Q: What does ML-HSE06 give for GaHg2S2Se3Y (C2/c)?
A: The predicted band gap is 1.9 eV.

Q: What does ML-r2SCAN+rVV10 give for the (010) intermetallic Ba2Mg5Sn3 surface (Ibam)?
A: The specific surface energy is 0.7 J m-2.

Task: estimate the ML-r2SCAN+rVV10 result for C15H12F2N4O (P-1) (remark: without LO-TO splitting).
Answer: ω_max(Γ) 3269 cm⁻¹

Q: What does ML-r2SCAN give for amorphous Te0.57Ta0.39Ti0.04O2.195 (remark: a learned potential made the glass)?
A: The energy of formation (E_form) is -2.1 eV atom⁻¹.

Q: What does ML-r2SCAN give for the (10-1) AlCr2GaO8Sr2 surface (Cc)?
A: The E_vac − E_VBM is 4.3 eV.

Task: estimate the ML-r2SCAN result for Sc4NiIr2Zn (C2).
Answer: Drude plasma frequency 3.5 eV

Task: estimate the ML-r2SCAN result for CaAu2InNb (P4/nmm).
Answer: formation energy from the elements -0.4 eV atom⁻¹

Q: What does ML-r2SCAN give for a (001)-oriented surface of manganese oxide (Mn9O10) (P-1)?
A: The E_vac − E_VBM is 4.0 eV.